Estimates for ideal, clean interfaces

Cmcm Hf3AlN(001) on I41/amd SrCu2O2(100) by surrogate r2SCAN+rVV10 (remark: this method failed a lab check: work of separation) -> work of separation W_sep 2.3 J/m^2
Ni3Sn4(20-1)/Pt2B(0001) interface by surrogate r2SCAN+rVV10 -> work of separation W_sep 3 J/m^2
Rh2P(100)/LiPd(0001) interface by surrogate r2SCAN+rVV10 -> work of separation W_sep 3.1 J/m^2
NiB(010)/Rh2S3(001) interface by surrogate r2SCAN+rVV10 (remark: this method failed a lab check: work of separation) -> work of separation W_sep 1.8 J/m^2
Cu(111)/RbErO2(10-14) interface by surrogate r2SCAN+rVV10 (remark: this method failed a lab check: work of separation) -> work of separation W_sep 0.8 J/m^2
Ca(100)/TiN(100) interface by surrogate r2SCAN+rVV10 -> work of separation W_sep 1 J/m^2
Ca(111)/Hf2S(10-12) interface by surrogate r2SCAN+rVV10 -> work of separation W_sep 1.8 J/m^2
GaGeTe(0001)/ScVO4(100) interface by surrogate r2SCAN+rVV10 -> work of separation W_sep 0.3 J/m^2
Cu(001) on top of PdSi(111) by surrogate r2SCAN+rVV10 (remark: this method has passed no lab check, and failed one on pairs that react) -> work of separation W_sep 2.8 J/m^2
I41/a SrZnF4(001) on P4/nmm Bi2OS2(001) by surrogate r2SCAN+rVV10 -> work of separation W_sep 0.6 J/m^2
Fm-3m GdSb(100) on Pmmn Ag3Sn(001) by surrogate r2SCAN+rVV10 -> work of separation W_sep 1.3 J/m^2
ThP(100)/IrP3(100) interface by surrogate r2SCAN+rVV10 (remark: this method failed a lab check: work of separation) -> work of separation W_sep 2.1 J/m^2
Ti2AlN(0001)/ZrW2(111) interface by surrogate r2SCAN+rVV10 -> work of separation W_sep 5.3 J/m^2
V8N(100)/TiIr3(100) interface by surrogate r2SCAN+rVV10 -> work of separation W_sep 6.5 J/m^2
YB4(100)/NdCd(110) interface by surrogate r2SCAN+rVV10 -> work of separation W_sep 2.5 J/m^2
ScS(100)/Ba3SnO(100) interface by surrogate r2SCAN+rVV10 -> work of separation W_sep 1.2 J/m^2